Predictions of a model fitted to DFT for real and hypothetical materials

ML-r²SCAN run on film of Sr on F-terminated diamond (110) finished: interfacial energy γ = -5.98 J/m²
ML-r²SCAN run on YB2 on Ge(110) finished: interfacial energy γ = 0.54 J/m²
ML-r²SCAN run on film of Hf5Ge3 on InGaP2 (001) finished: interfacial energy γ = -0.10 J/m²
ML-r²SCAN run on film of LaIr2 on InP (001) finished: interfacial energy γ = -0.12 J/m²